| Compound | Space group | Method | Elastic modulus c66 [GPa] |
|---|---|---|---|
| Ba2Ti6O11N2 | Cm | ML-r²SCAN | 69.6 |
| Tl2CeF5 | Pnma | ML-r2SCAN+rVV10 | 16.3 |
| CsNa2Cl3·2H2O | C2/c | ML-r²SCAN | 10.9 |
| Ca2AuSi2 | C2/m | ML-r²SCAN | 41.3 |
| Ti8Ge2Mo3Rh3 | C2/m | ML-r²SCAN | 76.0 |
| IrZnGe | P4/nmm | ML-r²SCAN | 91.0 |
| Sr2Ag2F7 | C2/m | ML-r²SCAN | 16.4 |
| Y3Ti3SiP2Se3 | P4/nmm | ML-r²SCAN | 81.2 |
| Sc5PdSe4 | C2/m | ML-r²SCAN | 48.8 |
| TiTaNb4 | Cmmm | ML-r²SCAN | 29.6 |
| MnH13C13BrN3 | P-1 | ML-r2SCAN+rVV10 | 5.8 |
| PdIr2InB | P4/mmm | ML-r²SCAN | 72.3 |
| SrNb2F12 | P1 | ML-r²SCAN | 8.1 |
| Hf2Ge | I4/mcm | ML-r²SCAN | 96.5 |
| Ga2Fe2B2O9 | Pbam | ML-r2SCAN+U | 87.8 |
| CaSrLa4O8 | Pmc2_1 | ML-r²SCAN | 45.8 |